Crystal  Symmetry  Theory  Remark  Result
TaNbAl2Ni2  P4mm  ML-DFT-r2SCAN  -  plasma frequency 3.6 eV
Ti3TaNi12  C2221  ML-DFT-r2SCAN  -  shear modulus 102 GPa
Pnnm CuSe2(010)/F-43m AlSb(110)  -  ML-r2SCAN+rVV10  this method failed a lab check  work of separation 0.8 J/m²
amorphous Si50Y42Mg8 oxide  -  an ML model of a learned potential  -  density 3.7 g/cm³
(11-22) ScAgGe surface  P-6m2  ML-DFT-r2SCAN  -  surface energy 1.2 J/m²
CaPb3 on 3C-SiC(110)  -  ML-r2SCAN with HSE06 band edges  this method failed a lab check  electron barrier 0.7 eV
bilayer NbCoTe3  -  ML-r2SCAN+rVV10  this method failed a lab check  work of separation 0.34 J/m²
Fm-3m NaBr(110) on R-3m Al4C3(0001)  -  ML-r2SCAN+rVV10 with HSE06 band edges  -  valence offset (film less substrate) -2.5 eV